Crystal, Space group, Theory, Elastic modulus [GPa]
CsSbSeS5, Pmn21, ML-r2SCAN+rVV10, 22.0
Sm2MnTe4Se, Pnnm, ML-r2SCAN+rVV10, 77
Zr5Al3C, Pmmm, ML-r2SCAN, 169
Sc3NbAl12, P4/mmm, ML-r2SCAN, 186